Surrogate-model predictions

- 2H-WS2 in P63/mmc, Ta on W's site next to interstitial Na: ML-hybrid DFT (HSE06) association energy ((Ta(W)–Na(i))⁰ formed from Ta(W)⁻¹ + Na(i)⁺¹, energy cost of separating the pair) 0.46 eV
- WSe2 in P6_3/mmc, Au(i) migration, bulk 2H, 1- charge state: surrogate hybrid DFT (HSE06) migration barrier 1.22 eV
- TiO2 in I41/amd, P migration by the vacancy mechanism, anatase, on O's site, paired with a vacancy of O, charge +1: ML-estimated DFT (r2SCAN) migration barrier 2.03 eV
- BAs in F-43m, boron-vacancy-assisted migration of boron-site titanium, zinc-blende, 2+ charge state: ML-DFT (r2SCAN) migration barrier 3.89 eV
- Al2O3 in C2/m, oxygen-vacancy-assisted migration of oxygen-site bromine, θ-phase, 1- charge state: surrogate DFT (r2SCAN) migration barrier 4.65 eV
- rutile GeO2, Mg(Ge)–Fe(Ge) complex: surrogate hybrid DFT (HSE06) (remark: shallow levels aren't counted) charge-state transition level (-1/-2) referenced to the VBM 1.68 eV
- LaAlO3 in R-3c, Mo(i) migration, rhombohedral, 6+ charge state: estimated hybrid DFT (HSE06) migration barrier 3.49 eV
- zinc-blende ZnS in F-43m, P(Zn)–N(S) complex: ML-estimated hybrid DFT (HSE06) association energy ((N(S)–P(Zn))⁻² formed from N(S)⁻¹ + P(Zn)⁻¹, energy cost of separating the pair) -0.02 eV
- zinc-blende GaSb in F-43m, Si on Ga's site next to Ti on Ga's site: surrogate hybrid DFT (HSE06) (remark: shallow levels aren't counted) charge-state transition level (+2/0) referenced to the VBM 0.74 eV
- zinc-blende GaAs in F-43m, Re on Ga's site next to a vacancy of As: estimated hybrid DFT (HSE06) association energy (neutral pair from neutral constituents, energy cost of separating the pair) 1.27 eV
- β-Ga2O3 in C2/m, V(Ga)–Li(Ga) complex: ML-hybrid DFT (HSE06) (remark: shallow levels aren't counted) charge-state transition level (-1/-2) referenced to the VBM 2.06 eV
- quartz (SiO2) in P3_221, Cu(Si)–C(O) complex: surrogate hybrid DFT (HSE06) association energy ((C(O)–Cu(Si))⁻⁵ formed from C(O)⁻² + Cu(Si)⁻³, energy cost of separating the pair) -3.18 eV
- monoclinic HfO2 in P21/c, Na on Hf's site next to Ta on Hf's site: estimated hybrid DFT (HSE06) association energy (Fermi level in the middle of the gap, energy cost of separating the pair) 0.92 eV
- zinc-blende SiGe in F-43m, Ga on Si's site next to interstitial Ni, an ordered alloy: surrogate hybrid DFT (HSE06) association energy (neutral pair from neutral constituents, energy cost of separating the pair) 0.56 eV
- GaN, Y(Ga)–Mn(Ga) complex: ML-hybrid DFT (HSE06) association energy ((Mn(Ga)–Y(Ga))⁻¹ formed from Mn(Ga)⁻¹ + Y(Ga)⁰, energy cost of separating the pair) 0.08 eV
- cubic CaF2, V(F)–Ga(F) complex: estimated hybrid DFT (HSE06) association energy ((Ga(F)–V(F))⁻² formed from Ga(F)⁻¹ + V(F)⁻¹, energy cost of separating the pair) 0.53 eV
- TiC in Fm-3m, carbon-vacancy-assisted migration of carbon-site hydrogen, rock-salt: ML-predicted DFT (r2SCAN) migration barrier 1.62 eV
- Ge, Cr(i)–In(Ge) complex: estimated hybrid DFT (HSE06) (remark: shallow levels aren't counted) charge-state transition level (+1/0) referenced to the VBM 0.41 eV
- 4H-SiC, H(i)–Sc(Si) complex: ML-hybrid DFT (HSE06) association energy ((Sc(Si)–H(i))⁰ formed from Sc(Si)⁻¹ + H(i)⁺¹, energy cost of separating the pair) 1.69 eV
- hexagonal La2O3 in P-3m1, Y(La)–Sb(La) complex: ML-estimated hybrid DFT (HSE06) association energy ((Sb(La)–Y(La))⁰ formed from Sb(La)⁰ + Y(La)⁰, energy cost of separating the pair) 0.14 eV
- beta-Si3N4, Y(Si)–Mg(Si) complex: estimated hybrid DFT (HSE06) (remark: shallow levels aren't counted) charge-state transition level (-2/-3) referenced to the VBM 2.56 eV
- Y3Al5O12 in Ia-3d, Sc(i) migration, garnet, 3+ charge state: ML-DFT (r2SCAN) migration barrier 1.14 eV
- TiN in Fm-3m, Hf migration by the vacancy mechanism, rock-salt, on Ti's site, paired with a vacancy of Ti: surrogate DFT (r2SCAN) migration barrier 4.57 eV
- InGaZnO4 in P2/m, Hf on Ga's site next to Zn on Ga's site, an ordered alloy: estimated hybrid DFT (HSE06) association energy ((Hf(Ga)–Zn(Ga))⁰ formed from Hf(Ga)⁺¹ + Zn(Ga)⁻¹, energy cost of separating the pair) 0.51 eV